These calculated values have been blurred a little, so none is exact

[approximate HSE06] polar orthorhombic HfO2, Mg occupying one Hf site as a nearest neighbour of Sc at a site normally held by Hf (remark: the host may rearrange around Mg_Hf(0)): binding energy (positive if they attract) (between neutral defects) = 0.96 eV
[approximate HSE06] 4H-SiC in P63mc, boron on the carbon site next to nitrogen in place of one carbon atom: defect-pair binding energy for B_C(-1) + N_C(+1) → B_C–N_C(0) = 0.54 eV